Properties predicted by machine learning for possibly hypothetical materials:

With ML-r2SCAN, we obtain for the Ca_Si–Si_Ca double antisite in tetragonal CaSiP$_2$ [I-42d] (charge: 0) a site-exchange energy for two neighboring atoms of 3.34 eV. Calculations on Sb$_{Ge}$ in triclinic Ge$_7$Si$_{25}$ [P1] with ML-HSE06 (remark: further charges may be stable) yield an E(+/0) - E$_{VBM}$ of 1.05 eV.